Estimates for ideal, clean interfaces

ML-r2SCAN+rVV10 predicts that the cubic LuS (100)/half-Heusler YNiSb (110) interface (remark: this method failed a lab check: work of separation) has a work of separation of 1.47 J/m².